ML-r²SCAN+rVV10 with HSE06 band edges predicts that C2/m Ga2O3(100) on I-42d CuAlS2(101) has a valence offset (film less substrate) of -2.8 eV.
ML-r²SCAN+rVV10 with HSE06 band edges predicts that P42/nmc ZrO2(100) on R-3m KNdTe2(10-14) (remark: 4f levels left out) has a valence offset (film less substrate) of -3.4 eV.
ML-r²SCAN+rVV10 with HSE06 band edges gives Fm-3m Cs2TeBr6(100) on Pnma SrY2O4(100) a valence offset (film less substrate) of -0.3 eV.
ML-r²SCAN+rVV10 with HSE06 band edges gives neodymium oxyselenide (011̄1) deposited on potassium hexachlorostannate (100) (remark: 4f levels left out) a valence offset (film less substrate) of 2.7 eV.
ML-r²SCAN+rVV10 with HSE06 band edges gives InGaAs₂(112) [zincblende (110)] deposited on lutetium nitride (100) a valence offset (film less substrate) of 0.3 eV.
ML-r²SCAN+rVV10 with HSE06 band edges gives tellurium dioxide (101) deposited on cubic germanium telluride (111) a valence offset (film less substrate) of -3.2 eV.
ML-r²SCAN+rVV10 with HSE06 band edges gives arsenic telluride (001) deposited on SrZrN₂(101̄4) a valence offset (film less substrate) of 0.3 eV.
ML-r²SCAN+rVV10 with HSE06 band edges gives bismuth dioxide (111) deposited on yttrium fluoride (101) a valence offset (film less substrate) of 2.8 eV.
ML-r²SCAN+rVV10 with HSE06 band edges predicts that cubic germanium telluride (100) deposited on bismuth germanate (100) has a valence offset (film less substrate) of 3.3 eV.
ML-r²SCAN+rVV10 with HSE06 band edges gives P43212 SiO2(100) on Cmcm BaZnOS(010) a valence offset (film less substrate) of -2.5 eV.
ML-r²SCAN+rVV10 with HSE06 band edges gives Fd-3m ZnGa2O4(110) on Pm-3m SrTiO3(110) a valence offset (film less substrate) of -0.4 eV.
ML-r²SCAN+rVV10 with HSE06 band edges predicts that potassium iodide (110) deposited on scandium niobate (110) has a valence offset (film less substrate) of 1.7 eV.
ML-r²SCAN+rVV10 with HSE06 band edges gives hexagonal zinc sulfide (101̄0) [4H polytype] deposited on copper gallium sulfide (101) a valence offset (film less substrate) of -0.9 eV.
ML-r²SCAN+rVV10 with HSE06 band edges predicts that nickel oxide (100) deposited on aluminum antimonide (110) has a valence offset (film less substrate) of -1.4 eV.
ML-r²SCAN+rVV10 with HSE06 band edges predicts that disilicon dinitride oxide (110) deposited on rhombohedral alumina(011̄2), coincidence cell 3 has a valence offset (film less substrate) of 1.3 eV.
ML-r²SCAN+rVV10 with HSE06 band edges gives lanthanum tantalate (100) deposited on trigonal silicon nitride (101̄0) a valence offset (film less substrate) of -2.2 eV.
ML-r²SCAN+rVV10 with HSE06 band edges predicts that Pm-3m CsPbF3(100) on Ibam SiTe2(010) has a valence offset (film less substrate) of 0.5 eV.
ML-r²SCAN+rVV10 with HSE06 band edges gives Ca₄P₂O(110) deposited on cubic gallium nitride (100), coincidence cell 2 a valence offset (film less substrate) of 1.0 eV.
ML-r²SCAN+rVV10 with HSE06 band edges gives lead zirconate (100) deposited on cubic zirconia(110) a valence offset (film less substrate) of 1.4 eV.
ML-r²SCAN+rVV10 with HSE06 band edges gives lanthanum copper oxyselenide (100) deposited on ferric oxide (011̄2) a valence offset (film less substrate) of 1.7 eV.
ML-r²SCAN+rVV10 with HSE06 band edges predicts that MgB₉N(0001) deposited on calcium fluoride (110), coincidence cell 4 has a valence offset (film less substrate) of 5.3 eV.
ML-r²SCAN+rVV10 with HSE06 band edges predicts that tin sesquisulfide (001) deposited on thallium indium ditelluride (110) has a valence offset (film less substrate) of -0.8 eV.
ML-r²SCAN+rVV10 with HSE06 band edges predicts that Pnnm CaCl2(010) on C2/c BiVO4(010) has a valence offset (film less substrate) of -0.1 eV.
ML-r²SCAN+rVV10 with HSE06 band edges predicts that zinc selenide (110) deposited on cadmium cyanamide (011̄2) has a valence offset (film less substrate) of 0.5 eV.
ML-r²SCAN+rVV10 with HSE06 band edges gives P63/mmc K3Sb(10-10) on Fm-3m PbSe(110) a valence offset (film less substrate) of 0.5 eV.
ML-r²SCAN+rVV10 with HSE06 band edges gives rubidium selenide (111) deposited on strontium titanate (100) a valence offset (film less substrate) of 2.1 eV.
ML-r²SCAN+rVV10 with HSE06 band edges gives chromium nitride (100) deposited on GST(0001) a valence offset (film less substrate) of -0.4 eV.
ML-r²SCAN+rVV10 with HSE06 band edges predicts that Pbcm PbO(100) on Fm-3m PbSe(100) has a valence offset (film less substrate) of -1.1 eV.
ML-r²SCAN+rVV10 with HSE06 band edges predicts that sodium bromide (100) deposited on magnesium germanide (111), coincidence cell 2 has a valence offset (film less substrate) of -4.3 eV.
ML-r²SCAN+rVV10 with HSE06 band edges gives Pnma SrCaSi(001) on Fm-3m HgF2(110), fit 2 a valence offset (film less substrate) of 2.7 eV.
ML-r²SCAN+rVV10 with HSE06 band edges gives I-4 ZnGa2Se4(100) on P3221 SiO2(01-11) a valence offset (film less substrate) of 3.0 eV.
ML-r²SCAN+rVV10 with HSE06 band edges gives PZT 50/50 (100) [perovskite (110)] deposited on AlGa₃N₄(010) [wurtzite (11-20)] a valence offset (film less substrate) of -0.4 eV.